Surrogate-model predictions

Within estimated r2SCAN+rVV10, TiN(100)/YbIn(100) is found to have a work of separation per unit area of 1.31 J/m².
Tc(10-10)/HoS(100) was studied in estimated r2SCAN+rVV10, where its work of separation per unit area equals 2.42 J/m².
Within estimated r2SCAN+rVV10, I-42d CdGeAs2(110) on I4/mcm TlInTe2(110) is found to have a work of separation per unit area of 0.9 J/m².
Pm-3m ScPt3(100) on Pm-3m ScRh3(111) was studied in estimated r2SCAN+rVV10, where its work of separation per unit area equals 3.94 J/m².
Pnnm PtGe2(101) on Fm-3m CaSe(100) was studied in estimated r2SCAN+rVV10 (remark: this method failed a lab check: work of separation), where its work of separation per unit area equals 0.68 J/m².
Within estimated r2SCAN+rVV10, P63/mmc Nb2GaC(0001) on Fd-3m LaNi2(100) is found to have a work of separation per unit area of 3.96 J/m².
NiAl(111)/Rh2P(111) was studied in estimated r2SCAN+rVV10, where its work of separation per unit area equals 4.36 J/m².
Within estimated r2SCAN+rVV10, GaAs(110)/RuGe(110) is found to have a work of separation per unit area of 1.43 J/m².
RhSi(110)/KH(100) was studied in estimated r2SCAN+rVV10 (remark: this method failed a lab check: work of separation), where its work of separation per unit area equals 0.8 J/m².
Within estimated r2SCAN+rVV10, SnO2(100)/KNdTe2(10-14) is found to have a work of separation per unit area of 1.03 J/m².